a-HfO2 covered by largely disordered PbW | ML-DFT (r2SCAN) (remark: a learned potential made the glass) | rigid work of separation: 0.6 J/m2
Ga2SnSe4 in Ama2, (111) surface, from the bulk band edges | ML-DFT (r2SCAN) | ionization energy: 5.8 eV
TiSi2(010) (Fddd) with a TaC(100) overlayer, lattice match 2 | ML-r2SCAN+rVV10 (remark: this method failed a lab check) | separation work: 2.1 J/m2
amorphous Zn0.62In0.22Hf0.1Ge0.06O1.27 | ML-r2SCAN+rVV10 (remark: a learned potential made the glass) | E-modulus: 101 GPa
amorphous magnesium silicon barium oxynitride (Si/(Mg+Si+Ba) = 0.37, Ba/(Mg+Si+Ba) = 0.06, N/(N+O) = 0.23) | ML-hybrid DFT (HSE06) (remark: a learned potential made the glass) | estimated band gap (tail states included): 4.0 eV
CsClO3 in R3m | ML-DFT (r2SCAN) | static dielectric constant κ: 5.1
Os(0001)/X1 oxyorthosilicate-type La2SiO5(100) interface | ML-r2SCAN+rVV10 with HSE06 band edges | electron injection barrier: 3.1 eV
Mg2Mo3O8 in P6_3mc, Cr-for-Mg substitution (CrMg) | ML-r2SCAN with HSE06 band edges (remark: further charges may be stable) | E(+/0) - E_VBM: 2.2 eV
CdTe/InGaSb (In content 12.5%) heterojunction on CdTe(001) | ML-HSE06 with spin–orbit coupling (remark: this method failed a lab check) | conduction band lineup (In0.125Ga0.875Sb measured from CdTe): -0.5 eV
Pd7Ge2Bi in Pm-3m | ML-hybrid DFT (HSE06) | estimated E_gap: 0.0 eV
Ba2Sc3In3Pd3Pt in Pmm2 | ML-DFT (r2SCAN) | estimated E_gap: 0.0 eV
AlH42C27N3O6 in P-1 | ML-r2SCAN+rVV10 | average electron effective mass: 12 mₑ
Mg2GaO2(BO3) in Pbam | ML-DFT (r2SCAN) | static dielectric constant κ: 9
Lu3ScO6 in Cmc2_1, native Lu interstitial (Lu_i) | ML-r2SCAN with HSE06 band edges (remark: further charges may be stable) | E(+/0) - E_VBM: 4.8 eV
SiGe (Ge content 31.25%)/SiGe (Ge content 93.75%) heterojunction on Si0.5625Ge0.4375(001) | ML-HSE06 with spin–orbit coupling (remark: this method failed a lab check) | conduction band lineup (Si0.0625Ge0.9375 measured from Si0.6875Ge0.3125): 0.4 eV
Ta4MoFe in P4/mmm | ML-DFT (r2SCAN) | electrical resistivity at 300 K: 12 μΩ·cm
Ni2HfSb in P63/mmc | ML-PBEsol with spin–orbit coupling | electrical resistivity at 300 K: 48 μΩ·cm
In0.25Ga0.75As0.6875Sb0.3125/AlSb heterojunction on InP(001) | ML-HSE06 with spin–orbit coupling (remark: this method failed a lab check) | valence band lineup (In0.25Ga0.75As0.6875Sb0.3125 measured from AlSb): -0.1 eV
amorphous Si0.71Al0.2La0.09O1.86 | ML-DFT (r2SCAN) (remark: a learned potential made the glass) | E_form: -3.0 eV/atom
AgCuCdGeSe4 in I-4, N-for-Se substitution (NSe), in the growth that favours it most | ML-r2SCAN+rVV10 with HSE06 band edges (remark: further charges may be stable) | defect formation enthalpy with the Fermi energy at midgap: 3.0 eV
PdSi3P2 in P1, Si vacancy (VSi) | ML-hybrid DFT (HSE06) (remark: further charges may be stable) | E(0/−) - E_VBM: 0.3 eV
CsAlBr3 in P2_1/c | ML-r2SCAN+rVV10 | formation energy per atom: -1.6 eV/atom
K3Ba2PuO6 in C2/m | ML-r2SCAN+U | formation energy per atom: -2.5 eV/atom
Cs3Li2Cl5 in Imm2 | ML-hybrid DFT (HSE06) | estimated E_gap: 6.3 eV